# Approximate values from a learned model

triclinic HfZrO₄(110) [baddeleyite (110)]/ScN(100) | ML-r2SCAN+rVV10 with HSE06 band edges | VBO (HfZrO₄ relative to ScN): -2.49 eV
SrZr0.75Hf0.25O3/Ba0.5Pb0.5SnO3 on Ba0.5Ca0.5ZrO3(001) | an ML model of a dielectric-dependent hybrid with spin–orbit coupling (remark: this method failed a lab check) | VBO (SrZr₀.₇₅Hf₀.₂₅O₃ relative to Ba₀.₅Pb₀.₅SnO₃): -0.40 eV
ZnS₀.₃₇₅Se₀.₁₈₇₅Te₀.₄₃₇₅–GaAs heterointerface, pseudomorphic on InP(110) | ML-HSE06 with spin–orbit coupling (remark: this method failed a lab check) | VBO (ZnS₀.₃₇₅Se₀.₁₈₇₅Te₀.₄₃₇₅ relative to GaAs): -0.61 eV
Re(0001)/α-cristobalite-type SiO₂(101) stack | ML-r2SCAN+rVV10 with HSE06 band edges | φBn: 3.67 eV